Calculated results with some random noise added

At the approximate hybrid DFT (HSE06) level, a Sr-for-Hf substitution paired with a Sr-for-Hf substitution (SrHf–SrHf) in polar orthorhombic hafnium oxide (Pca2₁) shows an E_bind for Sr_Hf²⁻ + Sr_Hf⁰ -> (Sr_Hf-Sr_Hf)²⁻ (energy released on pairing) of 0.49 eV. At the approximate hybrid DFT (HSE06) level, Bi at a substitutional site paired with a F interstitial (Bi_Si–Fᵢ) in Si (silicon) shows an E_bind for Bi_Si⁺ + Fᵢ⁺ -> (Bi_Si-Fᵢ)²⁺ (energy released on pairing) of -0.71 eV. At the approximate hybrid DFT (HSE06) level, Ca on Ga's site next to F on N's site in wurtzite GaN (P63mc) shows an E(+/−) - E_VBM of 2.91 eV. At the approximate hybrid DFT (HSE06) level, a P-for-C substitution paired with an O interstitial (P_C–Oᵢ) in 4H-silicon carbide (remark: P_C–O_i(+1) is lower with its parts further apart; at or just beyond a band edge in HSE06) shows an E(3+/+) - E_VBM of -0.03 eV. At the approximate hybrid DFT (HSE06) level, a N-for-O substitution paired with a Zn-for-Ga substitution (NO–ZnGa) in β-gallium oxide (remark: the host may rearrange around N_O–Zn_Ga(+4)) shows an E_bind for N_O⁴⁺ + Zn_Ga⁰ -> (N_O-Zn_Ga)⁴⁺ (energy released on pairing) of 1.77 eV. According to approximate hybrid DFT (HSE06), diffusion of interstitial F in LaAlO₃ (lanthanum aluminate) (R-3c) (rhombohedral, q = +1) (remark: r2SCAN's barrier changed by +0.34 eV from the smaller supercell to the larger, so it may not be converged in the cell's size; At the highest saddle the closed shell isn't the lowest electronic state) has a migration barrier within the (0 0 1) plane of 2.48 eV. According to approximate hybrid DFT (HSE06), a C-for-N substitution paired with a vacancy on the N sublattice (CN–VN) in AlN (aluminum nitride) (remark: at or just beyond a band edge in HSE06) has an E(2−/3−) - E_VBM of 6.1 eV. At the approximate hybrid DFT (HSE06) level, a Ta-for-Zr substitution paired with interstitial O (Ta_Zr–Oᵢ) in baddeleyite (zirconia) shows an E_bind for neutral defects (energy released on pairing) of 1.88 eV. At the approximate hybrid DFT (HSE06) level, a Te-for-As substitution paired with a Te-for-As substitution (TeAs–TeAs) in AlAs (aluminum arsenide) shows an E_bind for Te_As⁺ + Te_As⁺ -> (Te_As-Te_As)²⁺ (energy released on pairing) of -0.34 eV. At the approximate DFT (r2SCAN) level, diffusion of interstitial O in C (carbon) (Fd-3m) (diamond-cubic, q = 0) shows a migration energy (Em) for three-dimensional transport of 3.31 eV. At the approximate hybrid DFT (HSE06) level, a Mg-for-Al substitution paired with a vacancy on the Al sublattice (MgAl–VAl) in theta-alumina (remark: Mg_Al–v_Al can rearrange into a lower defect) shows an E(−/2−) - E_VBM of 1.43 eV. According to approximate hybrid DFT (HSE06), a Sc-for-Hf substitution paired with a H interstitial (Sc_Hf–Hᵢ) in HfZrO₄ (HZO) (Pc) (chemically ordered alloy) has an E_bind for neutral defects (energy released on pairing) of 4.32 eV.